{"compound": "triclinic KAg7As8F48", "space_group": "P-1", "method": "ML-DFT-r2SCAN", "estimated derivative of the smallest direct gap with respect to ln V [eV]": 0.05}
{"compound": "tetragonal Li2MnSnS4", "space_group": "I-4", "method": "ML-DFT-r2SCAN", "elastic stiffness constant C11 [GPa]": 58}
{"compound": "orthorhombic CaIn2SnBi2", "space_group": "Pmc2_1", "method": "ML-r2SCAN+rVV10", "cohesive energy of the solid [eV/atom]": 2.95}
{"compound": "LiN3·H2O", "space_group": "P63/mcm", "system": "at 300 K", "method": "ML-DFT-r2SCAN", "median mean free path of heat carriers [nm]": 6.3}
{"compound": "trigonal ordered Ba0.5Sr0.5AgP", "space_group": "P-3m1", "method": "ML-r2SCAN shifted to the HSE06 gap", "coefficient of direct absorption for 589 nm light [per μm]": 11.6}
{"compound": "monoclinic LaHfTaBeO7", "space_group": "C2/m", "method": "ML-DFT-r2SCAN", "largest gap in the vibrational density of states (VDOS) [cm-1]": 42}
{"compound": "hexagonal La2Au3Zn6", "space_group": "P-62m", "method": "ML-DFT-r2SCAN", "ΔE_f with SOC [eV/atom]": -0.49}
{"compound": "hexagonal ordered Ta0.75Nb2.25Si", "space_group": "P-6", "method": "ML-DFT-r2SCAN", "Debye temperature [K]": 388}